crystal, space group, system, functional, result
Ca2V2Ni15, "R-3m, #166", (10-11) surface plane, "ML-BEEF-vdW, on RPBE's structures", adsorption energy ΔE_O calculated with the BEEF-vdW functional -1.3 eV
Pd3PbO8, "Ibam, #72", (010) surface plane, ML-r2SCAN meta-GGA, DFT-r2SCAN NH3 adsorption energy -1.8 eV
Ta2Co2Zn, "Immm, #71", (112) surface plane, ML-RPBE, NH2 adsorption energy (RPBE) -0.9 eV
SmTa3N4, "Pm-3m, #221", (211) surface plane, an ML model of the study of adsorption in HSE06+D4 (starting from r²SCAN's structures), N adsorption energy (HSE06+D4) -1.1 eV
Na2MgS2, "Ibam, #72", (011) surface plane, ML-r2SCAN meta-GGA, energy of oxygen adsorption with the regularized-restored SCAN (r²SCAN) functional 1.2 eV
Sr4VGa2Cu2Rh5, "P-6m2, #187", (0001) surface plane, an ML model of the study of adsorption in HSE06+D4 (starting from r²SCAN's structures), H adsorption energy (HSE06+D4) -0.9 eV
Y19Si20, "Cmcm, #63", (010) surface plane, ML-RPBE, ΔE_C (RPBE) 2.3 eV
MnSiSb, "P21/c, #14", (110) surface plane, an ML model of the study of adsorption in HSE06 (starting from r²SCAN's structures), ΔE_ads(OH) at the HSE06 level -0.4 eV
La2Te2O9, "P-1, #2", (100) surface plane, ML-RPBE, ΔE_N (RPBE) 2.6 eV
CoPd7Ge8, "P-1, #2", (-111) surface plane, an ML model of the study of adsorption in HSE06 (starting from r²SCAN's structures), energy of chlorine adsorption with the Heyd–Scuseria–Ernzerhof (HSE06) functional -0.9 eV
ZrNi3Ge2, "C2/m, #12", (11-1) surface plane, ML-RPBE, ΔE_Cl (RPBE) -1.8 eV
HgInSbS, "R3m, #160", (11-20) surface plane, an ML model of the study of adsorption in HSE06 (starting from r²SCAN's structures), energy of sulfur adsorption with the Heyd–Scuseria–Ernzerhof (HSE06) functional 0.2 eV
FeNbS5, P-1, (100) surface, an ML model of the study of adsorption in HSE06 (starting from r²SCAN's structures), energy of hydrogen adsorption with the Heyd–Scuseria–Ernzerhof (HSE06) functional 0.2 eV
La3AuN, "Pnma, #62", (103) surface plane, an ML model of the study of adsorption in HSE06 (starting from r²SCAN's structures), energy of oxygen adsorption with the Heyd–Scuseria–Ernzerhof (HSE06) functional -3.0 eV
NiAs, "Pnma, #62", (011) surface plane, an ML model of the study of adsorption in HSE06 (starting from r²SCAN's structures), ΔE_ads(H2O) at the HSE06 level -0.2 eV
Li2Ga3Cu3, "Pmmm, #47", (011) surface plane, "ML-BEEF-vdW, on RPBE's structures", adsorption energy ΔE_H calculated with the BEEF-vdW functional 0.0 eV
Ca3GeS4, "Fmm2, #42", (001) surface plane, ML-RPBE, ΔE_H (RPBE) 1.1 eV
MgPt6Ag, "P4/mmm, #123", (001) surface plane, an ML model of the study of adsorption in HSE06 (starting from r²SCAN+rVV10's structures), energy of sulfur adsorption with the Heyd–Scuseria–Ernzerhof (HSE06) functional -1.9 eV
CaAuGe, "P63mc, #186", (21-30) surface plane, ML-r2SCAN meta-GGA, energy of hydrogen adsorption with the regularized-restored SCAN (r²SCAN) functional -0.3 eV
Zr2Fe3Ge, "P63/mmc, #194", (0001) surface plane, ML-RPBE, COOH adsorption energy (RPBE) -1.8 eV
BaTaO3, "Pm-3m, #221", (100) surface plane, an ML model of the study of adsorption in HSE06+D4 (starting from r²SCAN's structures), adsorption energy E_ads of OH calculated using HSE06 with the D4 dispersion correction -2.2 eV
chalcopyrite AgAlTe2, -, (110) surface plane, an ML model of the study of adsorption in HSE06+D4 (starting from r²SCAN+rVV10's structures), adsorption energy E_ads of CO calculated using HSE06 with the D4 dispersion correction -0.5 eV
ordered CaTe0.8Se0.2, "I-4m2, #119", (101) surface plane, an ML model of the study of adsorption in HSE06 (starting from r²SCAN+rVV10's structures), energy of hydrogen adsorption with the Heyd–Scuseria–Ernzerhof (HSE06) functional 1.2 eV
TiN, "Fm-3m, #225", (111) surface plane, ML-r2SCAN meta-GGA, DFT-r2SCAN CH3 adsorption energy -0.6 eV
Y3AsTe2, "Immm, #71", (011) surface plane, ML-r2SCAN meta-GGA, DFT-r2SCAN OH adsorption energy -2.3 eV
CeTi5N5, "C2/m, #12", (010) surface plane, ML-RPBE, OH adsorption energy (RPBE) -1.5 eV
Tb4CuS3, Cmmm, (110) surface, ML-RPBE, ΔE_H (RPBE) -0.7 eV
ordered Sn0.5Ge0.5, "F-43m, #216", (100) surface plane, ML-RPBE, COOH adsorption energy (RPBE) -0.4 eV
La2Fe14B, "P42/mnm, #136", (110) surface plane, ML-RPBE, ΔE_O (RPBE) -2.0 eV
Cs2GeW3O12, R-3m, (10-14) surface, ML-RPBE, ΔE_H (RPBE) -0.5 eV
Sc6Ti20WC26, R-3m, (10-11) surface, ML-r2SCAN meta-GGA, DFT-r2SCAN CH3 adsorption energy -0.3 eV
Ti5Mn2Cu3Ag10, "I4/mmm, #139", (112) surface plane, an ML model of the study of adsorption in HSE06+D4 (starting from r²SCAN's structures), adsorption energy E_ads of CO calculated using HSE06 with the D4 dispersion correction -2.3 eV